Rough figures, taken from calculations and perturbed at random

Task: estimate the approximate hybrid DFT (HSE06) result for the Al(Si)–C(Si) pair in beta-Si₃N₄.
Answer: trap depth E_c − E_t (-/0) 4.79 eV

Task: estimate the approximate hybrid DFT (HSE06) result for the F(O)–Si(Hf) pair in hafnon (HfSiO₄) (remark: F_O–Si_Hf(-5) can rearrange into a lower defect; some electrons of F_O–Si_Hf(-5) may be the host's own; F_O–Si_Hf(-5) may not be converged).
Answer: trap depth E_c − E_t (5-/-) 0.11 eV

Task: estimate the approximate hybrid DFT (HSE06) result for the N(C)–Fᵢ pair in 4H-SiC.
Answer: trap depth E_c − E_t (0/2+) 2.68 eV

Q: What does approximate hybrid DFT (HSE06) give for the C(Si)–Liᵢ pair in α-quartz SiO₂ [P3₂21] (remark: C_Si–Li_i can rearrange into a lower defect)?
A: The trap depth E_c − E_t (0/+) is 1.73 eV.

Q: What does approximate hybrid DFT (HSE06) give for the C(O)–Sr(Hf) pair in o-HfO₂ [Pca2₁]?
A: The trap depth E_c − E_t (4-/3-) is 1.66 eV.

Task: estimate the approximate hybrid DFT (HSE06) result for the Oᵢ–Oᵢ pair in cubic Y₂O₃ [Ia-3].
Answer: trap depth E_c − E_t (+/2+) 5.15 eV

Task: estimate the approximate hybrid DFT (HSE06) result for the O(N)–O(N) pair in hexagonal GaN.
Answer: trap depth E_c − E_t (0/2+) 0.4 eV

Q: What does approximate hybrid DFT (HSE06) give for La on Al's site in α-Al2O3 [R-3c]?
A: The trap depth E_c − E_t (0/+) is 7.34 eV.